Machine-learning estimates, not calculations

Ag(110) (Fm-3m) on top of TaVO5(100) (Pnma) was studied in ML-estimated r²SCAN+rVV10 (remark: this method failed a lab check: work of separation), where its ideal work of separation equals 0.46 J/m². Mo2B(001) (I4/mcm) on top of TiTc(100) (Pm-3m) was studied in ML-estimated r²SCAN+rVV10, where its ideal work of separation equals 5.53 J/m². V2AlC(0001) (P6_3/mmc) on top of NbIr(100) (P4/mmm) was studied in ML-estimated r²SCAN+rVV10, where its ideal work of separation equals 5.64 J/m². Within ML-estimated r²SCAN+rVV10, Hf2S(10-10) (P6_3/mmc) on top of MoB(001) (I4_1/amd) is found to have an ideal work of separation of 3.15 J/m².